Ga₂CrTeO₈ [Cmmm], T/K = 300 | ML-r²SCAN | kL (no isotope scattering): 19 W m⁻¹ K⁻¹
InAlSb (93.75% In)/InSb heterojunction, (110) orientation, at the in-plane lattice constant of InSb | ML-HSE06 with spin–orbit coupling (remark: this method failed a lab check) | valence band lineup (first layer measured from the second layer): 0.0 eV
cubic SrSe(100) with a trigonal MgCl₂(0001) overlayer | ML-r2SCAN+rVV10 (remark: this method failed a lab check) | separation work: 0.2 J m⁻²
OsGa [Pm3̄m] | ML-r²SCAN | Drude plasma frequency: 8.1 eV
ZrSe [R-3m] | ML-r2SCAN+rVV10 | B0: 79 GPa
BeLaBO₄ [I4̄], (110) facet | ML-r²SCAN | ionisation energy: 6.0 eV
Hf₂(CN₂)N₂ [P3̄m1], (011̄1) facet | ML-r2SCAN+rVV10 | surface energy σ: 1.3 J m⁻²
interface between Zr₃Cu₄Si₂ and β-Ga₂O₃(100) | ML-r2SCAN with HSE06 band edges (remark: this method failed a lab check) | Schottky barrier to the conduction band: 0.1 eV